Q: What does ML-DFT (r2SCAN) give for Cu as a dilute alloying solute in hexagonal zirconium (Zr) [P63/mmc]?
A: The dissolution energy from the elemental solute is 0.6 eV.

Task: estimate the ML-DFT (r2SCAN) result for triclinic Ag3Au2 [P-1].
Answer: predicted band gap E_g 0.0 eV

Task: estimate the ML-DFT (r2SCAN) result for the (11-23) surface of MgZr2Si2O9 [R3m] (from the bulk band edges).
Answer: ionization energy 7.8 eV

Task: estimate the ML-DFT (r2SCAN) result for rhombohedral BaRa9ZnAg2Sn4 [R-3m].
Answer: predicted band gap E_g 0.0 eV